Estimated by a model fitted to DFT

{"compound": "monoclinic HfO2", "space_group": "P21/c", "system": "F on O's site next to La on Hf's site", "method": "estimated HSE06", "remark": "shallow levels aren't counted", "(0/−2) charge transition level above the VBM [eV]": 5.6}